Machine-learning estimates, not calculations

{"formula": "4H-silicon carbide", "case": "diffusion of the Cu_{Si}-V_{Si} complex, neutral charge state", "xc": "surrogate hybrid DFT (HSE06)", "migration barrier [eV]": 3.97}